Surrogate-model predictions

Q: What does ML-predicted HSE06 hybrid DFT give for the Liᵢ-W_{Zr} associate in monoclinic ZrO₂ in P2₁/c, monoclinic?
A: The association energy (positive = bound) for (W_{Zr}–Liᵢ)⁺² formed from W_{Zr}⁺¹ + Liᵢ⁺¹ is 0 eV.

Q: What does estimated HSE06 hybrid DFT give for the Pd_{Si}-Be_{Si} associate in 4H-SiC in P6₃mc, hexagonal?
A: The association energy (positive = bound) for neutral defects is 0.84 eV.

Task: estimate the surrogate HSE06 hybrid DFT result for Cd on Hf's site next to interstitial H in HfO2 in Pca21 (remark: shallow levels aren't counted).
Answer: (0/+1) charge transition level above the VBM 0.9 eV

Task: estimate the ML-HSE06 hybrid DFT result for the Naᵢ-Bi_{Si} associate in diamond cubic Si.
Answer: association energy (positive = bound) for (Bi_{Si}–Naᵢ)⁺¹ formed from Bi_{Si}⁰ + Naᵢ⁺¹ -0.02 eV

Q: What does estimated HSE06 hybrid DFT give for the Zr_{In}-Be_{In} associate in c-In₂O₃ (remark: shallow levels aren't counted)?
A: The (+1/+2) charge transition level above the VBM is 0.59 eV.

Task: estimate the ML-HSE06 hybrid DFT result for B on Ga's site next to Na on Ga's site in wurtzite GaN in P63mc.
Answer: association energy (positive = bound) for Fermi level in the middle of the gap 0.4 eV

Task: estimate the ML-r2SCAN meta-GGA result for Auᵢ migration in zinc-blende ZnTe in F-43m, cubic (+1 charge state).
Answer: migration barrier 0.37 eV

Task: estimate the surrogate HSE06 hybrid DFT result for diffusion of the Nb_{Ga}-v_{Ga} complex in β-Ga₂O₃ in C2/m, monoclinic (-2 charge state).
Answer: migration barrier 2.59 eV

Q: What does estimated HSE06 hybrid DFT give for the Kᵢ-Ga_{As} associate in zinc-blende GaAs (remark: shallow levels aren't counted)?
A: The (0/+1) charge transition level above the VBM is 0.2 eV.

Q: What does surrogate HSE06 hybrid DFT give for the S_{O}-Al_{O} associate in alpha-Al₂O₃ in R-3c, rhombohedral (remark: shallow levels aren't counted)?
A: The (+3/+5) charge transition level above the VBM is 2.41 eV.